Every entry in this file is a machine-learned estimate of what the listed functional would return, not a calculated or measured result. Some random noise has been added.

Checked the estimated HSE06 binding energy (energy released when two neutral defects form a neutral pair) for a single Au interstitial paired with one Mg atom in place of a host Ge atom at nearest-neighbour distance in SiGe, ordered as zinc blende (the real alloy is random) and got 3.1 eV.
Going by estimated HSE06, the neutral-pair binding energy for P substituting for W with a single N interstitial as its nearest neighbour in WS2 (P63/mmc) should be 1.4 eV.
For H on the O sublattice next to interstitial C in litharge-type SnO (remark: all defects neutral), the estimated HSE06 pairwise binding energy is 1.7 eV.
In estimated HSE06, the association energy (energy released on pairing, with all species neutral) associated with an interstitial Ta atom next to Si occupying one O site in SnO2 (P42/mnm) is -0.78 eV.
For W at an interstitial site located at the Si(111)/CaGe2 boundary (remark: an idealized interface), the bulk-to-interface segregation energy expected from estimated r2SCAN is -0.6 eV.
